Rough figures, taken from calculations and perturbed at random.

Checked the approximate HSE06 binding energy (positive if they attract) (between neutral defects) for the V_Si–As_Si center in quartz (silica) (P3221, no. 154) and got about 2.5 eV.
As for Zn on Cu's site next to Zn on Cu's site in Cu2O (Pn-3m), the binding energy (positive if they attract) (between neutral defects) with approximate HSE06 comes out at about 1.23 eV.
Modelling the Cd_Ga–B_Ga center in wurtzite gallium nitride (P63mc, no. 186) with approximate HSE06, one finds that the binding energy (positive if they attract) (between neutral defects) is about 0.68 eV.
Property: binding energy (positive if they attract) (between neutral defects); system: the Hf_Zr–C_O center in m-zirconium dioxide; approximate HSE06 value: -0.24 eV.
What does approximate HSE06 give for the binding energy (positive if they attract) (between neutral defects) of Cd on In's site next to Sn on In's site in zinc-blende InP (F-43m)? 1.53 eV.
With exchange and correlation described by approximate HSE06, the binding energy (positive if they attract) (between neutral defects) for Ga on Hf's site next to Ga on Hf's site in HfZrO4 (Pc, an ordered alloy) (remark: the host may rearrange around Ga_Hf–Ga_Hf(0)) is 1.54 eV.
If you need the binding energy (positive if they attract) (between neutral defects) for N on O's site next to a vacancy of O in alpha-quartz SiO2 (P3221) (remark: N_O–v_O(0) has rearranged away from the named sites), approximate HSE06 gives about 2.11 eV.
For reference, the approximate HSE06 binding energy (positive if they attract) (between neutral defects) for the Y_Zr–Al_Zr center in monoclinic zirconium dioxide (P21/c, no. 14) (remark: the host may rearrange around Al_Zr–Y_Zr(0)) is 1.79 eV.
According to approximate HSE06, the binding energy (positive if they attract) (between neutral defects) for interstitial H next to interstitial O in diamond-cubic Ge (Fd-3m) equals 1.11 eV.
Question: For the Mg_Ga–F_N center in α-gallium nitride, what is the binding energy (positive if they attract) (between neutral defects) in approximate HSE06? Answer: 3.42 eV.
Q: What is the approximate HSE06 binding energy (positive if they attract) (between neutral defects) for the H_i–Zr_Al center in wurtzite aluminum nitride (P63mc, no. 186)? A: 3.84 eV.
For F on O's site next to Y on Hf's site in HfO2 (Pca21), the binding energy (positive if they attract) (between neutral defects) at the approximate HSE06 level of theory is 6.07 eV.
The approximate HSE06 value of the binding energy (positive if they attract) (between neutral defects) for the V_O–Sr_La center in A-lanthana is about 4.03 eV.
With the approximate HSE06 functional, the binding energy (positive if they attract) (between neutral defects) for the Ga_Ge–Ga_Ge center in rutile germania (P42/mnm, no. 136) works out to 0.40 eV.
